Learned estimates of DFT results for real and hypothetical materials (not calculations).

Mg2Sb3Al (space group P-6m2); ML-DFT (r2SCAN); energy of cohesion 2.64 eV/atom
Ni2RuGa (space group P21); ML-DFT (r2SCAN); energy of cohesion 4.73 eV/atom
MnRbIO6 (space group P312); ML-DFT (r2SCAN); energy of cohesion 3.74 eV/atom
Al4W3Y2 (space group Pnma); ML-DFT (r2SCAN); energy of cohesion 5.40 eV/atom
Sc2Mg3Ag4 (space group P-3m1); ML-DFT (r2SCAN); energy of cohesion 2.96 eV/atom
ScLi5O4 (space group Pnma); ML-DFT (r2SCAN); energy of cohesion 4.76 eV/atom
Y4Fe2Sc5 (space group P2/m); ML-DFT (r2SCAN); energy of cohesion 4.15 eV/atom
CoCr3Zn (space group Cmcm); ML-DFT (r2SCAN); energy of cohesion 3.24 eV/atom